1. Ag₂BeSiSeS₃ in No. 8: ML-r²SCAN+rVV10 (remark: without LO-TO splitting) maximum zone-center phonon frequency (no LO-TO splitting) 569 cm⁻¹
2. elemental silver, dilute Sr dopant: ML-DFT (r2SCAN) ΔH_sol (elemental solute reference) 0.2 eV
3. Rb2CaNiF6 in Pmc21: ML-DFT (r2SCAN) formation energy per atom -3.2 eV per atom
4. LaPb₃ on top of GaAs (100): ML-r²SCAN with HSE06 band edges (remark: this method failed a lab check) Schottky barrier to the conduction band 0.3 eV